About these data: all values are estimated by a machine-learned model of the named method and are neither calculated nor measured. Some random noise has been added.

For the Co_i defect as a nearest neighbour of substitutional Fe in Si (Fd-3m) (remark: all defects neutral), the binding energy expected from ML-HSE06 is 1.69 eV.
What does ML-HSE06 give for the binding energy (drop in energy from two distant neutral defects to one neutral pair) of interstitial Li next to Cr at an interstitial site in Si? about 0.97 eV.
Question: For the Fe_Ge substitutional defect with the Se-on-Ge substitution as its nearest neighbour in SiGe (F-43m) (remark: all defects neutral), what is the defect-defect binding energy in ML-HSE06? Answer: 1.8 eV.
Here the interstitial-to-cluster binding energy for interstitial W bound to the Sb2V complex in Si (remark: all defects neutral) is given by ML-HSE06 as 2.56 eV.
The interstitial trapping energy for one B atom in an interstitial position trapped by a vacancy decorated with two Ge on adjacent substitutional sites in silicon (remark: all defects neutral), according to ML-HSE06, is 7.3 eV.
The ML-HSE06 data give the binding energy (drop in energy from two distant neutral defects to one neutral pair) for the first-neighbour pair formed by one Se atom in place of a host Si atom and an interstitial Al atom in SiGe, ordered as zinc blende (the real alloy is random) as 1.9 eV.
If you need the binding energy (cost of moving the two defects far apart, all species neutral) for substitutional Ga on the Ge site directly beside Ga on a host lattice site in germanium, ML-HSE06 gives 0.2 eV.
Method: ML-HSE06; property: association energy (energy released on pairing, with all species neutral); structure: Se substituting for Si as a nearest neighbour of the Ta-on-Ge substitution in SiGe; value: 1.4 eV.
Question: For Ge with a substitutional C atom sitting right next to a single H interstitial, what is the neutral-state binding energy in ML-HSE06? Answer: 1.5 eV.
For reference, the ML-HSE06 binding energy (cost of moving the two defects far apart, all species neutral) for the H_i defect adjacent to an interstitial Li atom in silicon is 1.08 eV.
Entry for a complex of the Ga-on-Ge substitution and the Au_Si substitutional defect at nearest-neighbour separation in SiGe, ordered as zinc blende (the real alloy is random) (remark: all defects neutral): ML-HSE06 pair binding energy = about 0.6 eV.
This section concerns the 1NN complex of Mn on a host lattice site with As substituting for Si in Si (remark: all defects neutral), whose pair binding energy in ML-HSE06 is 2.08 eV.
System: substitutional Cl on the Ge site and W on the Ge sublattice side by side in germanium; functional: ML-HSE06; pair stabilization energy (energy saved by combining two neutral defects into a neutral complex): about 1.9 eV.
The ML-HSE06 result for the binding energy (cost of moving the two defects far apart, all species neutral) of the nearest-neighbour pair of interstitial B and one Bi atom in place of a host Si atom in SiGe, ordered as zinc blende (the real alloy is random) is 0.7 eV.
